# ML estimates for known or invented materials (not calculations)

When Li4 Nb2 Ni3 O16 Pb3 (space group No. 12) is calculated with ML-r2SCAN+U+rVV10, the estimated band gap is 1.36 eV.